Neural-network predictions.

a-Nb0.61Ta0.23Y0.16O2.34 / ML-r²SCAN (remark: a learned potential made the glass) / static dielectric constant 21.0
Cu4SiP8 (I4_1/a, No. 88), Se substitutional on P / ML-HSE06 (remark: further charges may be stable) / transition level above valence band (+1/0) 1.43 eV